This document contains no calculations or measurements, only machine-learned estimates of what each named method would give. Some random noise has been added.

Density functional theory with estimated r2SCAN+rVV10 puts the relaxed work of adhesion for a layer of La(111) on a substrate of VB(101) (CrB type) with 1/4 ML of N sandwiched between them (remark: this method has passed no lab check, and failed one on pairs that react) at about 2.9 J m⁻².
Estimated interfacial work of separation (both surfaces relaxed, impurity retained by the one that binds it more strongly) for a layer of Ca(001) on a substrate of Ga$_{2}$O$_{3}$(100) (β-gallia structure) with 8.0 atoms of Ti per square nanometre sandwiched between them (remark: this method failed a lab check: a work of adhesion's change between two substrates) (estimated r2SCAN+rVV10): about 1.7 J m⁻².
Note that the estimated r2SCAN relaxed interfacial work of separation for the W(110)/B-terminated Mo$_{2}$B(001) (CuAl2 type) interface after the addition of 4.9 Zr atoms per square nanometre (remark: not checked against measurements) is 2.35 J m⁻².
For a layer of Au(111) on a substrate of ZrO$_{2}$(001) (baddeleyite structure) with a sheet density of 1.1e15 S atoms per cm² sandwiched between them (remark: not checked against measurements), the estimated r2SCAN work of separation (relaxed separated slabs minus the joined interface, per unit area, with the impurity on its preferred side) is 0.13 J m⁻².
For a layer of Ir(001) on a substrate of Y$_{2}$O$_{3}$(110) (bixbyite type) with H at 8.8 atoms per nm² sandwiched between them (remark: not checked against measurements), the work of adhesion (energy per area to part the interface into relaxed surfaces, leaving the impurity where the energy is lower) expected from estimated r2SCAN is 1.14 J m⁻².
The value we adopt for the estimated r2SCAN relaxed interfacial work of separation of the TiN(001)-on-ReB$_{2}$(11$\bar{2}$0) (rhenium diboride type) interface carrying 6.2 atoms/nm² of S (remark: not checked against measurements) is 0.62 J m⁻².
Checked the estimated r2SCAN+rVV10 relaxed separation energy per unit area for NiAl(110) on Ti$_{2}$N(110) (anti-rutile type) with 4.8 atoms of O per square nanometre where the two meet (remark: this method has passed no lab check, and failed one on pairs that react) and got 1.48 J m⁻².
Note on the Ag(111)/Ta-terminated TaB$_{2}$(0001) (aluminium diboride type) interface after the addition of 6.9 B atoms per square nanometre (remark: not checked against measurements): impurity-modified work of separation with estimated r2SCAN is 2.6 J m⁻².
For an overlayer of Au(111) on RuO$_{2}$(110) (rutile type) with Cl at a coverage of 0.53 ML at the buried interface (remark: this method has passed no lab check, and failed one on pairs that react), the work of separation (relaxed, with the impurity staying on whichever surface gives the lower energy) expected from estimated r2SCAN+rVV10 is 1.0 J m⁻².
Our estimated r2SCAN estimate of the film-substrate work of separation (including relaxation, with the impurity remaining on the surface where it is more stable) for Cu(111) on Ta-terminated Ta$_{2}$N(0001) (ε-Fe2N type) with Mn at a dose of 5.5e14 cm^-2 trapped beneath the film (remark: not checked against measurements) is 2.90 J m⁻².
